Estimated by a model fitted to DFT

compound  method  remark  work per unit area to separate the interface into two free surfaces [J/m^2]
Fm-3m Fe3Si(110) on P-3m1 Ba3MgNb2O9(10-12)  estimated r2SCAN+rVV10  this method failed a lab check: work of separation  1.45
Cmc21 MoP2(111) on P63/mmc Co(10-11)  estimated r2SCAN+rVV10  -  3.9
Im-3m W(110)/F-43m BP(110) junction  estimated r2SCAN+rVV10  this method failed a lab check: work of separation  3.98
Pm-3m TbHg(110)/P42/mnm NiF2(110) junction  estimated r2SCAN+rVV10  this method failed a lab check: work of separation  1.5
I41/amd LuPO4(100)/I4/mmm Bi2O2Se(101) junction  estimated r2SCAN+rVV10  -  0.37
Fd-3m MgCu2(110)/I-43d Cu15Si4(110) junction  estimated r2SCAN+rVV10  -  3.28
P63/mmc Mg(10-10)/Cmcm TiSi2(010) junction  estimated r2SCAN+rVV10  -  1.94
I4mm BaSrTi2O6(100) [perovskite (110)] on F-43m VFeSb(110)  estimated r2SCAN+rVV10  -  1.9
Pmmn Cu3Al(100)/R-3m PtCoO2(0001) junction  estimated r2SCAN+rVV10  -  5.35
R-3m BaNiF6(10-10)/P42/nmc ZrO2(001) junction  estimated r2SCAN+rVV10  -  0.44
Pm-3m SrMg(100)/Fd-3m YRh2(100) junction  estimated r2SCAN+rVV10  -  2.74
I4/mmm Gd2BiO2(103)/P63/mmc AlTi4N3(0001) junction  estimated r2SCAN+rVV10  -  3.06